Tl₃SiF₇ (space group Cm, #8) | ML-r2SCAN shifted to the HSE06 gap | refractive index at 589 nm (along c): 1.8
TaSb₂ (001) [C2/m]/TiNiSn (110) [F-43m] | ML-r2SCAN+rVV10 | shortest distance across: 2.5 Å